Q: What does ML-r2SCAN+rVV10 give for a-As<sub>54</sub>Te<sub>22</sub>Se<sub>24</sub> (at.%) (remark: a learned potential made the glass)?
A: The energy of formation is 0.07 eV/atom.

Q: What does ML-r²SCAN give for Fe<sub>85</sub>Ta<sub>15</sub> amorphous alloy (at.%) (remark: a learned potential made the glass)?
A: The mass density is 9.68 g/cm³.

Task: estimate the ML-r2SCAN+rVV10 result for 1L-BiOCl on a Zn (0001) electrode.
Answer: unrelaxed separation energy per unit area 0.28 J/m2

Task: estimate the ML-r2SCAN+rVV10 result for BaMoO<sub>4</sub> (001) [I4<sub>1</sub>/a] deposited on La<sub>2</sub>O<sub>2</sub>S (01-11) [P-3m1] (remark: this method failed a lab check).
Answer: work of separation W<sub>sep</sub> 0.80 J/m2

Task: estimate the ML-r2SCAN+rVV10 result for YScRu<sub>2</sub>BrCl [C2/m, #12].
Answer: plasma energy ħω_p 1.88 eV

Q: What does ML-r²SCAN give for amorphous Si59Ta24Y17 oxide (remark: a learned potential made the glass)?
A: The ΔE<sub>f</sub> is -3.06 eV/atom.

Q: What does ML-r²SCAN give for NiCr<sub>2</sub>Se<sub>4</sub>(01-12) surface [R-3m, #166]?
A: The γ<sub>surf</sub> is 0.61 J/m2.

Q: What does ML-r2SCAN+rVV10 give for C12H6N2Po2S2 [P21/c]?
A: The conduction-band effective mass is 2.45 m_e.

Q: What does an ML model of a dielectric-dependent hybrid + SOC give for AgNbO3/AgNbO3 on SrZr0.75Ge0.25O3(001) (remark: this method failed a lab check)?
A: The valence band discontinuity ΔE<sub>v</sub> (positive if higher in the first layer) is -0.01 eV.

Task: estimate the ML-r²SCAN result for MgCo7NiP2O8 [C2/m].
Answer: plasma energy ħω_p 1.59 eV

Task: estimate the ML-r²SCAN result for a-SiO<sub>2</sub>–P<sub>2</sub>O<sub>5</sub>–CaO–Y<sub>2</sub>O<sub>3</sub> (71.1 mol% SiO<sub>2</sub>, 18.1 mol% P<sub>2</sub>O<sub>5</sub>, 8.4 mol% CaO, 2.4 mol% Y<sub>2</sub>O<sub>3</sub>) (remark: a learned potential made the glass).
Answer: static dielectric constant ε<sub>0</sub> 4.85

Q: What does ML-HSE06 + SOC give for Zn0.6875Mg0.3125S0.625Te0.375/Al0.1875Ga0.8125As on In0.019Ga0.981As(110) (remark: this method failed a lab check)?
A: The conduction band discontinuity ΔE<sub>c</sub> (positive if higher in Al<sub>0.1875</sub>Ga<sub>0.8125</sub>As) is -0.11 eV.

Q: What does ML-r²SCAN give for MnCr5S8 [F-43m] (at 300 K)?
A: The isotopically pure lattice thermal conductivity is 12.4 W/(m·K).

Task: estimate the ML model of the study of a defect (r2SCAN+rVV10, against HSE06's band edges) result for Mg on Cu's site in Cu2Ga2Te3S [C2] (remark: further charges may be stable).
Answer: defect formation enthalpy at mid-gap E<sub>F</sub> under the growth conditions most favourable to the defect 1.11 eV

Q: What does ML-r²SCAN give for Sc<sub>5</sub>ZrAl<sub>4</sub> [P4/mmm, #123]?
A: The plasma energy ħω_p is 2.90 eV.

Q: What does ML-r2SCAN+U give for Zn<sub>2</sub>Ni<sub>14</sub>IrO<sub>18</sub> [I-42m, #121] (at T = 300 K)?
A: The isotopically pure lattice thermal conductivity is 18.3 W/(m·K).

Task: estimate the ML-r²SCAN result for Zn<sub>9</sub>Ni<sub>8</sub>Ag<sub>4</sub>Pt<sub>3</sub>(001) surface [I4mm, #107].
Answer: γ<sub>surf</sub> 0.87 J/m2

Q: What does ML-r2SCAN+rVV10 give for a-Al<sub>0.55</sub>Zr<sub>0.29</sub>Si<sub>0.16</sub>O<sub>1.41</sub>N<sub>0.21</sub> (remark: a learned potential made the glass)?
A: The mass density is 3.83 g/cm³.

Task: estimate the ML-r²SCAN result for Mg<sub>2</sub>B<sub>3</sub>In<sub>2</sub> [Pbam, #55].
Answer: formation enthalpy -0.08 eV/atom

Q: What does ML-r2SCAN+rVV10 give for monolayer HfSe2 on Ir(111)?
A: The unrelaxed separation energy per unit area is 1.15 J/m2.

Task: estimate the ML-r2SCAN with HSE06 band edges result for a PtCoO<sub>2</sub> contact to Si (111) (remark: this method failed a lab check).
Answer: barrier height Φ<sub>Bn</sub> 0.24 eV

Task: estimate the ML-r2SCAN+rVV10 result for amorphous Ga40Sn31Si29 oxide (remark: a learned potential made the glass).
Answer: mass density 4.72 g/cm³

Task: estimate the ML-r2SCAN+rVV10 result for a-CaO–TiO<sub>2</sub> (94 mol% CaO, 6 mol% TiO<sub>2</sub>) (remark: a learned potential made the glass).
Answer: elastic modulus 70 GPa

Task: estimate the ML-r2SCAN+rVV10 with HSE06 band edges result for the SrBi<sub>2</sub>O<sub>4</sub> (100) [C2/m]/Sr<sub>4</sub>As<sub>2</sub>O (001) [I4/mmm] interface.
Answer: valence band discontinuity ΔE<sub>v</sub> (positive if higher in SrBi<sub>2</sub>O<sub>4</sub>) -2.20 eV